| Crystal | Space group | System | Theory | Remark | Result |
|---|---|---|---|---|---|
| Pd3Rb2Se4 | Fddd | nitrogen replacing selenium (NSe), growth conditions most conducive to defect formation | ML-r2SCAN+rVV10 with HSE06 band edges | further charges may be stable | formation energy with the Fermi level at midgap 3.14 eV |
| Au2CuY2SO2 | P-1 | - | ML-r2SCANh | - | ε_s 18.3 |
| Bi2PtMg | Pbam | - | ML-r2SCAN+rVV10 | - | enthalpy of formation -0.31 eV atom⁻¹ |
| yavapaiite-type BaSnP2O8 | - | oxygen interstitial (O(i)) | ML-r2SCAN with HSE06 band edges | further charges may be stable | donor level (0/+) above E_v 1.83 eV |
| tetragonal terbium phosphate | - | nitrogen replacing oxygen (NO), growth conditions most conducive to defect formation | ML-r2SCAN with HSE06 band edges | further charges may be stable | formation energy with the Fermi level at midgap 1.13 eV |
| platinum | - | dilute Co impurity | ML-r2SCAN | - | enthalpy of solution from the pure element -0.65 eV |
| film of Sr2Si (100) on TiSi (210), coincidence cell 3 | - | - | ML-r2SCAN+rVV10 | this method failed a lab check | interfacial work of separation 1.28 J m⁻² |
| single-layer h-BN/In (101) interface | - | - | ML-r2SCAN+rVV10 | - | energy per unit area to separate the interface into unrelaxed slabs 0.30 J m⁻² |
| IrS2 | Pnma | Sb on S's site, in the growth that favours it most | ML-r2SCAN with HSE06 band edges | further charges may be stable | formation energy with the Fermi level at midgap 1.22 eV |
| SrBO4 | P-1 | nitrogen replacing oxygen (NO) | ML-DD-RSH-CAM | further charges may be stable | acceptor level (-/0) above E_v 5.10 eV |
| AgNbO3/LaScO3 heterojunction (substrate: NdGaO3(001)) | - | - | an ML model of a dielectric-dependent hybrid + spin-orbit coupling | this method failed a lab check | valence-band offset (AgNbO3 minus LaScO3) 0.89 eV |
| SrF2 (111)/LaYO3 (001) interface | - | - | ML-r2SCAN+rVV10 with HSE06 band edges | - | valence-band offset (SrF2 minus LaYO3) -3.66 eV |
| Rh2Ir2SnS8 | P1 | - | ML-r2SCAN+U | - | modulus of elasticity in shear 64 GPa |
| Sr8Nb7O22 | Ccc2 | (010) surface | ML-r2SCAN | - | electron work function 2.13 eV |
| P42/mnm NiF2(100) on P63/mmc AgAlO2(11-20) | - | - | ML-r2SCAN+rVV10 with HSE06 band edges | - | valence-band offset (NiF2 minus AgAlO2) -1.69 eV |
| a-ZrO2 covered by MgRu | - | - | ML-r2SCAN | a learned potential made the glass; this method failed a lab check | effective gate work function φ_m,eff 3.56 eV |